Machine-learning estimates, not calculations

Compound  Space group  Case  Method  Remark  Result
2H-MoS2  -  Ga on the S site next to Se at a S site  ML-HSE06  -  binding energy of the pair in charge state -1 0.03 eV
2H-WS2  P63/mmc  molybdenum replacing a tungsten atom next to substitutional tin on the tungsten sublattice  ML-predicted HSE06  -  binding energy when E_F lies at the conduction band's bottom -0.2 eV
alpha-quartz SiO2  -  complex of N substituting for O and Zn in place of one Si atom  ML-HSE06  -  binding energy in the neutral charge state 2.73 eV
zinc-blende SiGe  F-43m  N on Ge's site next to Sn on Ge's site, an ordered alloy  surrogate HSE06  -  energy gain upon N_Ge(0) + Sn_Ge(0) → N_Ge–Sn_Ge(0) 0.23 eV
HfSiO4  I41/amd  empty Si lattice site with Cl substituting for O as its nearest neighbour  estimated HSE06  shallow levels aren't counted  transition level below conduction band (+2/+1) 6.16 eV
hexagonal La2O3  P-3m1  extra K atom between lattice sites immediately neighbouring Sn substituting for La  ML-predicted HSE06  -  binding energy (positive if they attract) (between neutral defects) 2.69 eV
rock-salt MgO  -  S atom at an interstitial site in charge state -2  ML-estimated HSE06  -  migration barrier 1.76 eV
CaF2  Fm-3m  Hf substituting Ca and migrating via a Ca vacancy in the 0 charge state, fluorite-type  surrogate r2SCAN  -  migration barrier 2.86 eV
α-GaN  -  Ga monovacancy paired with interstitial Ni at nearest-neighbour distance  ML-predicted HSE06  shallow levels aren't counted  E(-1/-2) − E_VBM 2.66 eV
β-Si3N4  -  complex of a Nb atom occupying a Si site and interstitial H  ML-predicted HSE06  -  binding energy (attraction positive) for Nb_Si(+1) + H_i(+1) → Nb_Si–H_i(+2) -0.48 eV
HfZrO4  Pc  first-neighbour pair formed by one Ta atom in place of a host Hf atom and the Re_Zr substitutional defect, an ordered alloy  ML-predicted HSE06  -  charge-conserving binding energy for Re_Zr(-1) + Ta_Hf(0) → Re_Zr–Ta_Hf(-1) 0.42 eV
diamond cubic Si  Fd-3m  1NN complex of Li at an interstitial site with the C_i defect  estimated HSE06  -  association energy for C_i(0) + Li_i(+1) → C_i–Li_i(+1) 0.71 eV